Approximate values from a learned model for real and hypothetical materials:

With ML-r²SCAN+rVV10 with HSE06 band edges, we obtain for tetragonal lead titanate (100) with a monoclinic Ni3Sn4(100) overlayer (remark: this method failed a lab check) an n-type Schottky barrier of 0.57 eV.

Calculations on SrMn(HfO3)2 (P-1) with ML-HSE06, on the structure from r²SCAN+U yield a clamped-ion dielectric permittivity ε(∞) of 3.81.

With ML-r²SCAN+rVV10 with HSE06 band edges, we obtain for P212121 As2O5(100) on I-42d MgGeAs2(100) a VBO (As2O5 relative to MgGeAs2) of -3.30 eV.

Calculations on Au5Sn on 4H-SiC(000-1) with ML-r²SCAN with HSE06 band edges (remark: this method failed a lab check) yield an n-type Schottky barrier of 1.24 eV.

With ML-r²SCAN+rVV10, we obtain for BaAlCu2N3 (Pmmn) a modulus of rigidity of 47.4 GPa.

With ML-r²SCAN with HSE06 band edges, we obtain for a Ge-for-P substitution (Ge(P)) in ordered GaAs0.25P0.75 (P-43m) (remark: further charges may be stable) an E(0/-) - E_VBM of 0.15 eV.

Calculations on AlAs0.625Sb0.375/Al0.5Ga0.5As0.75Sb0.25 on GaAs(001) with ML-HSE06+SOC (remark: this method failed a lab check) yield a VBO (AlAs0.625Sb0.375 relative to Al0.5Ga0.5As0.75Sb0.25) of -0.04 eV.

Calculations on the WIr3/N-terminated diamond(110) interface with ML-r2SCAN yield an interface energy E_int of 5.07 J/m².